* BaAc₂O₄(001) surface (Pnma, #62): ML-r2SCAN predicted forbidden gap width at the crystal surface 3.0 eV
* ZnGaOF₃ (Pmn2₁, #31): ML-HSE06 predicted band gap including spin-orbit coupling 4.8 eV
* Cr₃ClI₃ (P1̄, #2): ML-r2SCAN shifted to the HSE06 gap ideal solar cell efficiency η (thickness L = 0.5 μm, direct absorption) 18 %
* CaMg₉Al₃Pt₃Au₃ (Fmm2, #42): ML-r2SCAN imaginary dielectric function ε_2(633 nm) 15
* Ba₄Al₆O₁₂Se (Pnnm, #58): ML-r2SCAN shifted to the HSE06 gap Abbe number V_d 30
* BaCa2WN4 (Pbca): ML-r2SCAN + SOC valence-band spin-splitting constant 0.000 eV Å
* RbCoN₂ (Cmce, #64): ML-r2SCAN N(E_F) 0.18 per eV per atom
* Co₁₀Cu₇Pt₇ (Cm, #8): ML-r2SCAN formation energy with SOC -0.1 eV per atom
* Fe₄NiPt₂Rh₆ (P4̄m2, #115): ML-r2SCAN interband imaginary permittivity ε″ at 1.25 eV 45
* K₃AlAs₂ (P4̄m2, #115): ML-r2SCAN+rVV10 and r2SCAN h⁺ polaron binding energy 52 meV
* Zr₂H₇N₉ (P4/n, #85): ML-HSE06 refractive index 2.0
* Ti-terminated CaTiO₃(010)/Os(0001) interface: ML-r2SCAN+rVV10 (remark: this method failed a lab check) equilibrium contact angle 121 degrees
* Ru₂GeO₄ (Pnma, #62): ML-r2SCAN+U and HSE06 refractive index 2.4
* Y₄Te₂SeS₄ (C2/m, #12): ML-r2SCAN+rVV10 vibrational free energy at 100 K 26 meV atom⁻¹
* ScHf₁₂Al₃ (P4/mmm, #123): ML-r2SCAN interband imaginary permittivity ε″ at 1.5 eV 32
* C₁₁H₁₄VCl₄NGaS (P1̄, #2): ML-r2SCAN+rVV10 mass density 1.8 g/cc
* Ca₂Zn₃In (Cm, #8): ML-r2SCAN root-mean-square Fermi velocity 6.1 ×10⁵ m/s
* Y3Sn2Ge2 (C2/m): ML-r2SCAN interband imaginary permittivity ε″ at 2 eV 19
* La5NiIn2 (Pbam): ML-r2SCAN Poisson's ratio ν 0.34
* NASICON Ti₂(PO₄)₃: ML-r2SCAN longitudinal speed of sound 7.6 km/s
* Cd₀.₇₅Mg₀.₂₅S₀.₉₃₇₅Te₀.₀₆₂₅/ZnTe₀.₁₈₇₅Se₀.₈₁₂₅ interface, (001) orientation, at the in-plane lattice constant of InP: ML-HSE06 + SOC predicted band gap E_g of ZnSe₀.₈₁₂₅Te₀.₁₈₇₅ 1.8 eV
* La2Ir2ZnAs (P-6m2): ML-r2SCAN T_D 197 K
* K(110)/CsF(100) Schottky contact: ML-r2SCAN+rVV10 with HSE06 band edges (remark: this method failed a lab check) E_F − E_v at the interface 6.5 eV
* SrTa₂Sn₂O₆ (P4/mmm, #123): ML-r2SCAN minimum plasma energy ħω_p 0.9 eV
* AcBiOSe₂ (P4/nmm, #129): ML-r2SCAN hole effective mass along [001] 16 m₀
* MnCo₄Ga₃ (Pmmm, #47): ML-r2SCAN width of the energy range where the principal components of Re ε differ in sign 0.00 eV
* Tm₁₃Cr₂ (P1̄, #2): ML-r2SCAN atomization energy per atom with SOC 4.1 eV per atom
* Hf₂NbNi₇P₂N (Pmmm, #47): ML-r2SCAN vibrational free energy at 50 K 42 meV atom⁻¹
* CsLi₂ScO₃ (Ama2, #40): ML-r2SCAN+U Poisson's ratio ν 0.29
* LiCa₃Ir₂O₉ (P6₃/mmc, #194): ML-r2SCAN transverse speed of sound 2.6 km/s
* Y₂Si₂Te₇ (Pnma, #62): ML-HSE06 electronic contribution to the polarizability 62 Å³ per formula unit
* Hg₅Ni (C2/m, #12): ML-r2SCAN elastic modulus c11 67 GPa